Estimated by a model fitted to DFT

tetragonal TiAl3(112) deposited on hexagonal Ti(10-11) / ML-estimated r²SCAN+rVV10 / separation work: 3.73 J m⁻²